Surrogate-model predictions

With ML-r²SCAN+rVV10, we obtain for Ti₅Al₂C₃(0001) [R3̄m] covered by TiRe(100) [Pm3̄m] a work of separation of 5.05 J/m². Calculations on P-3m1 Ta2C(01-11) on Fm-3m GeTe(100) with ML-r²SCAN+rVV10 (remark: this method failed a lab check: work of separation) yield a work of separation of 2.15 J/m². Calculations on Ti₂O₃(0001) [R3̄c] covered by TbTe(100) [Fm3̄m] with ML-r²SCAN+rVV10 yield a work of separation of 1.45 J/m². With ML-r²SCAN+rVV10, we obtain for TaB(010) [Cmcm] covered by NbB₂(0001) [P6/mmm] a work of separation of 6.02 J/m². With ML-r²SCAN+rVV10, we obtain for CaS(100) [Fm3̄m] covered by SiC₂N₄(100) [Pn3̄m] a work of separation of 0.79 J/m². With ML-r²SCAN+rVV10, we obtain for Fd-3m LaRh2(110) on R-3m Sr3P2O8(01-12) (remark: this method failed a lab check: work of separation) a work of separation of 1.37 J/m². Calculations on TaN(100) [Fm3̄m] covered by RuAl(100) [Pm3̄m] with ML-r²SCAN+rVV10 yield a work of separation of 6.27 J/m². Calculations on In₆S₇(100) [P2₁/m] covered by Ag(110) [Fm3̄m] with ML-r²SCAN+rVV10 (remark: this method failed a lab check: work of separation) yield a work of separation of 1.2 J/m². With ML-r²SCAN+rVV10, we obtain for P6/mmm TiB2(10-11) on Pm-3m LiTl(110) a work of separation of 1.9 J/m². With ML-r²SCAN+rVV10, we obtain for Mo₂B(101) [I4/mcm] covered by Ba₃SnO(100) [Pm3̄m] a work of separation of 1.96 J/m². With ML-r²SCAN+rVV10, we obtain for VTc(110) [Pm3̄m] covered by Sn(100) [I4₁/amd] a work of separation of 3.1 J/m². With ML-r²SCAN+rVV10, we obtain for LaOS(201) [Cmce] covered by TiRu(110) [Pm3̄m] (remark: this method failed a lab check: work of separation) a work of separation of 2.55 J/m². Calculations on TiSi(110) [Pnma] covered by TaO₂(100) [P4₂/mnm] with ML-r²SCAN+rVV10 yield a work of separation of 1.67 J/m². With ML-r²SCAN+rVV10, we obtain for P6/mmm TiB2(0001) on P6/mmm YbSi2(10-11) a work of separation of 3.78 J/m². Calculations on YNi₂(110) [Fd3̄m] covered by Pd₅B₂(100) [C2/c] with ML-r²SCAN+rVV10 yield a work of separation of 3.57 J/m². With ML-r²SCAN+rVV10, we obtain for Ti₃O(101̄0) [P3̄1c] covered by Zr₉S₂(001) [I4₁/amd] a work of separation of 3.67 J/m². Calculations on Sr₃SiO(010) [Pnma] covered by MgTe(101̄0) [P6₃mc] with ML-r²SCAN+rVV10 yield a work of separation of 1.16 J/m². Calculations on MgNb₂O₆(010) [Pbcn] covered by LiPd(0001) [P6̄m2] with ML-r²SCAN+rVV10 (remark: this method failed a lab check: work of separation) yield a work of separation of 1.71 J/m². Calculations on Fd-3m LaNi2(110) on I-42d CuGaS2(110) with ML-r²SCAN+rVV10 (remark: this method failed a lab check: work of separation) yield a work of separation of 2.08 J/m². Calculations on P4/mmm FePt(100) on P63/mmc Ti2AlC(0001) with ML-r²SCAN+rVV10 yield a work of separation of 4.76 J/m². Calculations on WSe₂(0001) [P6₃/mmc] covered by TiSi₂(010) [Fddd] with ML-r²SCAN+rVV10 (remark: this method failed a lab check: work of separation) yield a work of separation of 0.42 J/m². With ML-r²SCAN+rVV10, we obtain for Cr(110) on ZnGa2O4(001) (spinel structure) (remark: this method failed a lab check: a work of adhesion's change between two substrates) a work of separation of 1.9 J/m². With ML-r²SCAN+rVV10, we obtain for CuCl(100) [F4̄3m] covered by Ba₃SnO(100) [Pm3̄m] (remark: this method failed a lab check: work of separation) a work of separation of 1.84 J/m². With ML-r²SCAN+rVV10, we obtain for Fddd TiSi2(010) on I4/mcm Co2B(101) a work of separation of 3.72 J/m².